ML estimates for possibly hypothetical materials (not calculations).

According to ML-r2SCAN+rVV10, triclinic C4H12F2Ga2Nb2O8Sb2 (#2) has a Poisson ratio (ν) of 0.250.

According to ML-DFT-r2SCAN, KNa3Ga2O8 (Cc) has a DOS effective mass m*_DOS (holes) of 11.6 m_e.

At the ML-r2SCAN+rVV10 and r2SCAN level, tetragonal ScAgTe2 (#122) shows an effective d33 along the optimum direction of 3.8 pC/N.

According to ML-r2SCAN+rVV10, the Sr2TiO4(001)/RbSmSe2(0001) interface has a shortest nearest-neighbour distance across the interface of 2.88 Å.